Properties predicted by machine learning (not first-principles results)

compound, symmetry, case, functional, remark, result
VFe2Ni9, P4/mmm, (103) surface, ML-r2SCAN meta-GGA, -, work function φ 4.87 eV
amorphous Si19.5B8.5P7.4O52.9N11.6, -, -, ML-r2SCAN with HSE06's shift, a learned potential made the glass; this method failed a lab check, predicted Tauc-plot optical bandgap 5.96 eV
Ni4VAl, P6_3cm, "v_Ni migration, path: the easiest", ML-r2SCAN on a learned potential's paths, -, activation barrier for hopping 0.87 eV
InMn2Tl3Te6, C2/m, -, ML-r2SCAN+rVV10, -, predicted VBM–CBM gap 0.00 eV
Na2Li12Mg9Si10N24, P3m1, -, ML-GW (G0W0 from r2SCAN), -, predicted VBM–CBM gap 4.17 eV
crystalline Ta3V on amorphous Al2O3 with 4.5 O/nm² between them, -, -, ML-r2SCAN meta-GGA, a learned potential made the glass, work of separation W_sep without relaxation 2.25 J/m^2
interface between copper diselenide and boron arsenide (110), -, -, ML-r2SCAN with HSE06 band edges, this method failed a lab check, n-type Schottky barrier 1.29 eV
ordered CdTe0.875S0.125, F-43m, "V_Te^{0}, Te-rich conditions", ML-r2SCAN meta-GGA, -, E_f 2.53 eV
Co2CrS4, Imma, -, ML-HSE06 hybrid DFT, -, predicted VBM–CBM gap 0.97 eV
"cobalt-iron-boron glass (58 at.% Co, 4 at.% Fe and 38 at.% B)", -, -, ML-r2SCAN meta-GGA, a learned potential made the glass, energy of formation -0.04 eV per atom
AgMnPaS4, Imma, -, ML-r2SCAN and r2SCAN+rVV10, -, electronic dielectric constant 7.90
Ti3Mn2GeO12, Cmmm, -, ML-r2SCAN+U and HSE06, -, εs 46.2